Estimates, from a fitted model

V5P3 / ML-estimated elastic constant C44 / 70 GPa
RhO (rhodium monoxide) (P63/mmc, No. 194) / ML-estimated elastic constant C44 / 67 GPa
Zr3Ge / ML-estimated elastic constant C44 / 72 GPa
Ti0.97Mn0.03C0.91 / ML-estimated elastic constant C44 / 183 GPa